ML-r2SCAN meta-GGA gives Sr2PtH6 (Fm-3m) (at 300 K) a lattice contribution to the thermal diffusivity of 4.1 mm²/s.
ML-r2SCAN meta-GGA gives trigonal Sr2As2O5 (P-3, no. 147) (300 K) a lattice contribution to the thermal diffusivity of 0.80 mm²/s.
ML-r²SCAN+rVV10 gives monoclinic BaRuCl6 (C2/c, no. 15) (300 K) a lattice contribution to the thermal diffusivity of 0.61 mm²/s.
ML-r2SCAN meta-GGA predicts that K8NbIn2Te2O15 (P-1) (at 300 K) has a lattice contribution to the thermal diffusivity of 0.79 mm²/s.
ML-r2SCAN meta-GGA gives double perovskite Sr2YNbO6 (300 K) a lattice contribution to the thermal diffusivity of 1.19 mm²/s.
ML-r²SCAN+rVV10 predicts that tetragonal Cu2MgGeTe4 (I-42m, no. 121) (300 K) has a lattice contribution to the thermal diffusivity of 4.6 mm²/s.
ML-r2SCAN meta-GGA gives tetragonal Rb3B6O10Cl (I-4m2, no. 119) (300 K) a lattice contribution to the thermal diffusivity of 0.86 mm²/s.
ML-r2SCAN meta-GGA gives La3AcSc4O12 (Pm) (at 300 K) a lattice contribution to the thermal diffusivity of 1.54 mm²/s.
ML-r²SCAN+U predicts that trigonal RbMo(SO4)2 (P-3, no. 147) (300 K) has a lattice contribution to the thermal diffusivity of 0.74 mm²/s.
ML-r²SCAN+rVV10 predicts that RbCuDy2Se4 (I-4) (at 300 K) has a lattice contribution to the thermal diffusivity of 0.96 mm²/s.
ML-r2SCAN meta-GGA gives triclinic Mg2V2O7 (P-1, no. 2) (300 K) a lattice contribution to the thermal diffusivity of 0.94 mm²/s.
ML-r2SCAN meta-GGA predicts that NaCaAsO4 (P61) (at 300 K) has a lattice contribution to the thermal diffusivity of 0.76 mm²/s.
ML-r2SCAN meta-GGA predicts that monoclinic Ba2SiF8 (C2/m, no. 12) (300 K) has a lattice contribution to the thermal diffusivity of 0.67 mm²/s.
ML-r²SCAN+U predicts that monoclinic NaSmCuWO6 (P2_1, no. 4) (300 K) has a lattice contribution to the thermal diffusivity of 1.02 mm²/s.
ML-r2SCAN meta-GGA gives monoclinic TiCrCuB4O10 (P2_1/c, no. 14) (300 K) a lattice contribution to the thermal diffusivity of 1.46 mm²/s.
ML-r²SCAN+U predicts that triclinic AgCoAs2O7 (P-1, no. 2) (300 K) has a lattice contribution to the thermal diffusivity of 0.71 mm²/s.